Estimated by a model fitted to DFT

crystal; space group; system; functional; migration energy [eV]
SiC; F-43m; Ti(C) diffusing via V(C) with charge +1, 3C; surrogate HSE06; 6.19